Rough figures, taken from calculations and perturbed at random

Q: What does approximate HSE06 give for the $\mathrm{Ga_{Hf}}$–$\mathrm{F_{O}}$ pair in ZrHfO$_{4}$ [#7] (compositionally ordered alloy) (remark: the host may rearrange around F_O–Ga_Hf(-2))?
A: The transition level above valence band (0/-2) is 5.75 eV.

Q: What does approximate HSE06 give for the $\mathrm{Mg_{Hf}}$–$\mathrm{Mg_{Hf}}$ pair in monoclinic HfO$_{2}$ [#14] (remark: the host may rearrange around Mg_Hf–Mg_Hf(-1))?
A: The transition level above valence band (-1/-2) is 1.6 eV.

Task: estimate the approximate HSE06 result for the $\mathrm{Zr_{Si}}$–$\mathrm{Sn_{Si}}$ pair in alpha-quartz SiO$_{2}$ (remark: the host may rearrange around Sn_Si–Zr_Si(-1)).
Answer: transition level above valence band (0/-1) 6.17 eV

Task: estimate the approximate HSE06 result for Li on Ga's site next to Si on Ga's site in beta-Ga2O3 [C2/m].
Answer: transition level above valence band (+1/0) 1.14 eV